Values estimated by a neural network for known or invented materials.

ML-DFT-r2SCAN gives Mo3Ca on amorphous SiO2 (remark: a learned potential made the glass; this method failed a lab check) an effective work function of 3.1 eV.

ML-DFT-r2SCAN predicts that the (20-21) YPt2Si3 surface [P6/mmm] has a work function of 4.3 eV.